Surrogate-model predictions

Within estimated HSE06, a vacancy of O next to interstitial Li in β-Ga2O3 (remark: shallow levels aren't counted) is found to have a E(+3/+1) − E_VBM of 2.39 eV.
Within estimated HSE06, the Be_B-Fe_B complex in BN (F-43m) (remark: shallow levels aren't counted) is found to have a -1/-2 ionization level above the VBM of 4.8 eV.
Within ML-predicted HSE06, the 1NN complex of substitutional O on the Hf site with a single Li interstitial in monoclinic HfO2 (remark: shallow levels aren't counted) is found to have a transition level above valence band (+1/0) of 2.74 eV.
Mn on the Sn site paired with Y in place of one Sn atom in litharge-type SnO was studied in ML-HSE06 (remark: shallow levels aren't counted), where its +1/0 thermodynamic level (from VBM) equals 0.37 eV.
S on N's site next to interstitial Be in wurtzite GaN was studied in ML-HSE06 (remark: shallow levels aren't counted), where its transition level above valence band (+3/+1) equals 2.82 eV.
The Hf_Ca-Sr_Ca pair in fluorite CaF2 was studied in ML-HSE06 (remark: shallow levels aren't counted), where its +2/+1 ionization level above the VBM equals 7.3 eV.
Within ML-HSE06, a Li atom occupying a Zn site next to P in place of one Zn atom in wurtzite ZnO (P63mc) (remark: shallow levels aren't counted) is found to have a transition level above valence band (+2/0) of 2.19 eV.
Within ML-estimated HSE06, Nb on Zr's site next to Ta on Zr's site in m-ZrO2 (remark: shallow levels aren't counted) is found to have a 0/-1 ionization level above the VBM of 4.74 eV.
Within surrogate HSE06, W at a Hf site beside a Fe_Hf substitution in HfZrO4 (Pc) (an ordered alloy) (remark: shallow levels aren't counted) is found to have a ε(+1/0) referenced to the valence band edge of 2.95 eV.
Within estimated HSE06, Ag on In's site next to Ga on In's site in InGaZnO4 (P2/m) (an ordered alloy) (remark: shallow levels aren't counted) is found to have a -1/-2 charge-state transition energy above the VBM of 1.46 eV.
Within ML-predicted HSE06, substitutional Al on the Si site next to interstitial Mn in β-Si3N4 (remark: shallow levels aren't counted) is found to have a ε(-1/-2) referenced to the valence band edge of 5.51 eV.
Within ML-HSE06, a gallium atom occupying a strontium lattice site adjacent to a vanadium interstitial in antiferrodistortive SrTiO₃ (remark: shallow levels aren't counted) is found to have a transition level above valence band (+1/0) of 3.03 eV.
Within ML-predicted HSE06, Se on N's site next to W on Al's site in wurtzite AlN (remark: shallow levels aren't counted) is found to have a transition level above valence band (+4/+3) of 1.09 eV.
S on O's site next to Ti on In's site in bixbyite In2O3 was studied in surrogate HSE06 (remark: shallow levels aren't counted), where its transition level above valence band (+5/+3) equals 0.67 eV.
Mg on Sn's site next to Y on Sn's site in rutile SnO2 (P42/mnm) was studied in ML-predicted HSE06 (remark: shallow levels aren't counted), where its +1/0 ionization level above the VBM equals 0.36 eV.
Within ML-predicted HSE06, Sr on the Mo sublattice immediately neighbouring the Ca_Mo substitutional defect in bulk 2H-MoS2 (remark: shallow levels aren't counted) is found to have a ε(0/-1) referenced to the valence band edge of 0.57 eV.